According to ML-r2SCAN+U, monoclinic Th2MgCdFe4O12 in P2_1, #4 has a volume scaling exponent of the magnetic moment of 0.11.
At the ML-DFT-r2SCAN level, rhombohedral MnTi3VSe8 in R3m, #160 shows a volume scaling exponent of the magnetic moment of 0.46.
According to ML-r2SCAN+U, triclinic MnCrHfO7 in P1, #1 has a volume scaling exponent of the magnetic moment of 0.24.
According to ML-DFT-r2SCAN, cubic Nd3Al4Ni4 in I-43m, #217 (remark: 4f moments left out) has a volume scaling exponent of the magnetic moment of 2.73.
At the ML-DFT-r2SCAN level, BaCr2S3 in Cmcm shows a volume scaling exponent of the magnetic moment of 0.44.
According to ML-DFT-r2SCAN, tetragonal Cu4GaS4 in I-42m, #121 has a volume scaling exponent of the magnetic moment of 1.47.
At the ML-r2SCAN+U level, monoclinic YCrN4 in C2, #5 shows a volume scaling exponent of the magnetic moment of 1.53.
At the ML-DFT-r2SCAN level, trigonal Zr9Sc3MnNi31 in P3_121, #152 shows a volume scaling exponent of the magnetic moment of 0.77.
According to ML-r2SCAN+U, orthorhombic Ba4Mn2Co2Sn2O15 in Cmce, #64 has a volume scaling exponent of the magnetic moment of 0.27.
According to ML-DFT-r2SCAN, tetragonal Y4Cu3PdSi4 in P-4m2, #115 has a volume scaling exponent of the magnetic moment of -0.12.
According to ML-DFT-r2SCAN, tetragonal Al4MoCo4 in I4/m, #87 has a volume scaling exponent of the magnetic moment of 4.48.
At the ML-DFT-r2SCAN level, Y15Sc5Ti16Ni3Ir in Pmma shows a volume scaling exponent of the magnetic moment of 2.80.
According to ML-DFT-r2SCAN, hexagonal YMn6Pd6 in P6/mmm, #191 has a volume scaling exponent of the magnetic moment of 0.43.
At the ML-DFT-r2SCAN level, triclinic Cs2Cu3Ge4O12 in P-1, #2 shows a volume scaling exponent of the magnetic moment of 0.00.
According to ML-DFT-r2SCAN, orthorhombic MgIrW in Imma, #74 has a volume scaling exponent of the magnetic moment of 4.54.
According to ML-r2SCAN+U, monoclinic Mn2Zn2TeW3O16 in P2_1, #4 has a volume scaling exponent of the magnetic moment of 0.16.
According to ML-r2SCAN+rVV10, trigonal Mn3Te2Se4 in P3m1, #156 has a volume scaling exponent of the magnetic moment of 0.36.
At the ML-DFT-r2SCAN level, tetragonal V5Rh2Pt in I4/mmm, #139 shows a volume scaling exponent of the magnetic moment of 6.17.
At the ML-r2SCAN+rVV10 level, monoclinic Ag4Ir2Br13F14 in C2, #5 shows a volume scaling exponent of the magnetic moment of 0.07.
According to ML-DFT-r2SCAN, orthorhombic ordered Hf0.5Zr0.5Co in Amm2, #38 has a volume scaling exponent of the magnetic moment of 3.84.
According to ML-DFT-r2SCAN, orthorhombic NbRuPdPt in Pmmm, #47 has a volume scaling exponent of the magnetic moment of 7.34.
At the ML-DFT-r2SCAN level, ZrMnFe4 in I41md shows a volume scaling exponent of the magnetic moment of 0.82.
According to ML-DFT-r2SCAN, Hf6Fe3Co5Ag2Pt5 in P-62m has a volume scaling exponent of the magnetic moment of 1.09.
At the ML-DFT-r2SCAN level, Ca2YCr3As6Ru3 in I-4m2 shows a volume scaling exponent of the magnetic moment of 0.87.